Estimates from a network trained on simulations for known or invented materials (not first-principles results).

With ML-HSE06, we obtain for MgSc2GeP4 (Pmn21) a predicted band gap E_g of 1.2 eV. Calculations on Sr3Ga2O6 (R-3) with ML-HSE06 yield a predicted band gap E_g of 4.4 eV. Calculations on Ag2PtCl6 (R-3) with ML-HSE06 yield a predicted band gap E_g of 2.8 eV. With ML-HSE06, we obtain for RaCdAlNbO6 (F-43m) a predicted band gap E_g of 4.3 eV. Calculations on La2Nb3I6Br7 (R3) with ML-HSE06 yield a predicted band gap E_g of 1.5 eV. With ML-HSE06, we obtain for RhIr2 (P-3m1) a predicted band gap E_g of 0.0 eV. Calculations on LaHoSiO4Te (Pbcm) with ML-HSE06 (remark: 4f levels left out) yield a predicted band gap E_g of 2.9 eV. Calculations on C17H16N2O4S (P-1) with ML-HSE06 yield a predicted band gap E_g of 3.3 eV. With ML-HSE06, we obtain for YMgAsO (P4/nmm) a predicted band gap E_g of 1.9 eV. Calculations on CaTi2Si2N6 (P2) with ML-G0W0 with spin-orbit coupling yield a predicted band gap E_g of 3.1 eV. Calculations on Cu5S3 (Pmmn) with ML-HSE06+D3 yield a predicted band gap E_g of 0.0 eV. Calculations on Ag11Cr6O24 (C2/m) with ML-HSE06 yield a predicted band gap E_g of 0.1 eV. Calculations on LiCdBS3 (Cc) with ML-DD-RSH-CAM with spin-orbit coupling yield a predicted band gap E_g of 4.4 eV. Calculations on Mg2SnThN4 (I-4) with ML-HSE06 yield a predicted band gap E_g of 2.8 eV. With ML-HSE06, we obtain for La8Al2Ge (C2/m) a predicted band gap E_g of 0.0 eV. With ML-HSE06, we obtain for Ba2VIr3O12 (R-3m) a predicted band gap E_g of 0.0 eV. With ML-DD-r2SCANH with spin-orbit coupling, we obtain for SrTeO3·H2O (P21/c) a predicted band gap E_g of 6.7 eV. With ML-DD-RSH-CAM with spin-orbit coupling, we obtain for TiGe3N5 (Pnma) a predicted band gap E_g of 2.9 eV. With ML-evGW0, we obtain for AgSr2GaS4 (Pmn21) a predicted band gap E_g of 3.6 eV. Calculations on Mg7Si2O8(OH)6 (P63) with ML-HSE06 yield a predicted band gap E_g of 6.6 eV. Calculations on YbH2 (P63/mmc) with ML-HSE06 yield a predicted band gap E_g of 0.3 eV. With ML-HSE06, we obtain for BiCoMn2O6 (P2/c) a predicted band gap E_g of 1.7 eV. With ML-HSE06, we obtain for Na2Sr4(O2)5 (C2/m) a predicted band gap E_g of 4.5 eV. Calculations on NaAlF5 (C2/c) with ML-HSE06 yield a predicted band gap E_g of 4.0 eV.